Estimates, from a fitted model

# ML-estimated rigidity modulus [GPa]
Cl7Cs2CuGd 9.1
Cr0.01Pb0.99F2 (Fm-3m) 22.5
Al2Ba4Dy2Nb6O25 64
B2Co2N 124
FeNiO 47.8
KMg 4.41
Hf3.59O0.41 60
YCu3 30.9